Machine-learning estimates, not calculations

4H-SiC (P63mc), nearest-neighbor pair of a Cl_Si substitution and B on the Si site by ML-predicted HSE06 (remark: shallow levels aren't counted) -> +1/0 level relative to the VBM 1.73 eV
cubic diamond (C), substitutional lithium next to substitutional vanadium by ML-predicted HSE06 -> binding energy E_b ((Li_C–vanadium_C)^-2 from Li_C^-2 + vanadium_C^0, positive means attraction) 4.72 eV
α-Al2O3, Hf in place of one Al atom paired with Li in place of one Al atom by surrogate HSE06 -> pair binding energy at total charge +2 0.08 eV
silicon, Co at an interstitial site next to a single Au atom replacing Si by surrogate HSE06 (remark: shallow levels aren't counted) -> transition level for +1/0 relative to the VBM 0.3 eV
monoclinic HfO2 (P21/c), Sc occupying one Hf site with the As_Hf substitutional defect as its nearest neighbour by ML-HSE06 -> binding energy (positive if they attract) (As_Hf(+1) + Sc_Hf(-1) → As_Hf–Sc_Hf(0)) 0.37 eV
zinc-blende GaAs, Nb at a site normally held by Ga as a nearest neighbour of the Ni interstitial by estimated HSE06 -> pair binding energy at total charge +2 0.13 eV
wurtzite AlN, Sn_Al substitutional defect paired with the H interstitial at nearest-neighbour distance by estimated HSE06 -> neutral-state association energy 3.39 eV
rutile TiO2, Sb(i) in charge state +1 by ML-r2SCAN -> diffusion barrier 1.16 eV
tetragonal rutile SnO2, Be on Sn's site next to interstitial N by surrogate HSE06 (remark: shallow levels aren't counted) -> transition level for +1/0 relative to the VBM 1.86 eV
germanium, C on Ge's site next to Ta on Ge's site by ML-predicted HSE06 (remark: shallow levels aren't counted) -> location of ε(0/-1) above the valence band edge 0.71 eV
cubic Y2O3 (Ia-3), Ta replacing an Y atom next to a Fe atom at an interstitial site by surrogate HSE06 -> binding energy at E_F = the conduction band's bottom 0.76 eV
monoclinic ZrO2, complex of phosphorus replacing a zirconium atom and an extra, interstitial beryllium atom by ML-estimated HSE06 (remark: shallow levels aren't counted) -> location of ε(+3/+1) above the valence band edge 3.43 eV
rock-salt MgO, complex of a Fe_Mg substitution and an extra, interstitial F atom by surrogate HSE06 (remark: shallow levels aren't counted) -> -1/-2 charge-state transition energy above the VBM 6.44 eV
B3 AlAs, N-on-As substitution and the Li-on-Al substitution side by side by ML-HSE06 (remark: shallow levels aren't counted) -> ε(0/-1) above the valence band maximum 0.31 eV
InGaZnO4 (P2/m), single Ca atom replacing Ga as a nearest neighbour of Te on the O sublattice, an ordered alloy by ML-HSE06 -> binding energy (positive if they attract) (Ca_Ga(-1) + Te_O(0) → Ca_Ga–Te_O(-1)) 0.19 eV
wurtzite GaN, B substituting for Ga paired with La substituting for Ga by ML-estimated HSE06 -> neutral-state association energy 0.57 eV
α-quartz SiO2, Cu interstitial with charge -1 by ML-estimated r2SCAN -> hopping barrier for long-range diffusion 0.22 eV
wurtzite ZnO, one Cr atom in an interstitial position paired with Zn at an interstitial site at nearest-neighbour distance by estimated HSE06 -> pair binding energy (Cr_i(0) + Zn_i(+2) + e⁻ → Cr_i–Zn_i(+1)) 0.83 eV
Hf0.5Zr0.5O2 in hafnia's polar orthorhombic form, with Hf and Zr in alternate (001) planes, complex of C on the Zr site and Mn replacing a Hf atom by ML-predicted HSE06 -> neutral binding energy 0.56 eV
CdTe, Hf interstitial carrying total charge +2, zinc-blende by ML-predicted r2SCAN -> energy barrier for diffusion (excluding formation) 1.2 eV
β-Si3N4, S at a site normally held by N and the Hf-on-Si substitution side by side by ML-predicted HSE06 (remark: shallow levels aren't counted) -> distance of the +1/0 level below the conduction band 1.97 eV
rhombohedral LaAlO3 (R-3c), complex of the Cl-on-O substitution and Be substituting for La at nearest-neighbour separation by ML-predicted HSE06 -> binding energy (positive if they attract) (between neutral defects) 5.95 eV
quartz-type GeO2, complex of F at an O site and substitutional Te on the O sublattice by estimated HSE06 -> binding energy for all-neutral constituents 0.85 eV
zinc-blende GaP (F-43m), substitutional Sn on the Ga sublattice beside Ba in place of one Ga atom by estimated HSE06 -> binding energy associated with Ba_Ga(0) + Sn_Ga(+1) → Ba_Ga–Sn_Ga(+1) 0.14 eV